Estimates for ideal, clean interfaces

ML-estimated r2SCAN+rVV10 run on Ti6Ge5 (110) on a CuBSe2 (103) substrate (remark: this method failed a lab check: work of separation) finished: work of separation = 2.07 J/m²
ML-estimated r2SCAN+rVV10 run on Cr5B3 (001) on a CoGa (110) substrate finished: work of separation = 4.65 J/m²
ML-estimated r2SCAN+rVV10 run on Pm-3m MgAg(100) on Pnma SrHfO3(001) (remark: this method failed a lab check: work of separation) finished: work of separation = 1.31 J/m²
ML-estimated r2SCAN+rVV10 run on CsPbCl3 (100) on a CeO2 (110) substrate finished: work of separation = 0.81 J/m²